Estimated by a model fitted to DFT

1. zinc-blende SiGe (F-43m), Sn occupying one Ge site with the As-on-Ge substitution as its nearest neighbour, an ordered alloy: ML-estimated HSE06 binding energy when E_F lies at the conduction band's bottom 0.02 eV
2. β-Si3N4 (P63/m), In on Si's site next to a vacancy of N: surrogate HSE06 stabilization energy of the pair in In_Si(-1) + v_N(0) → In_Si–v_N(-1) 1.77 eV